Cd2La2H [P4/mmm]
functional: ML-r²SCAN
bulk modulus B_0: 50.5 GPa

gallium yttrium aluminum oxynitride glass (Ga₀.₄₆Y₀.₃₇Al₀.₁₇O₀.₈₆₃N₀.₄₂₅)
functional: ML-r2SCAN+rVV10
remark: a learned potential made the glass
per-atom formation energy: -2.32 eV atom⁻¹

Lu₂MnFeO₆ [P2₁/c, No. 14]
functional: ML-r²SCAN
valence-band hole effective mass: 2.15 m0

W₃Re₂C₄ [R3m, No. 160], (011̄8)-oriented surface
functional: ML-r²SCAN
vacuum work function: 4.72 eV

Ni7O8 [Fm-3m]
functional: ML-r2SCANh
estimated energy gap: 2.13 eV

Mn₂Zn₃S₅ [Fm3̄m, No. 225], (111)-oriented surface, from the bulk band edges
functional: ML-HSE06
IP: 5.82 eV

TaZrOx glass (Ta:Zr = 96:4)
functional: ML-r²SCAN
remark: a learned potential made the glass
total dielectric constant (electronic + ionic): 19.5

Te₈Ru₃W₂ [F4̄3m, No. 216]
functional: ML-r2SCAN+rVV10
bulk modulus B_0: 58 GPa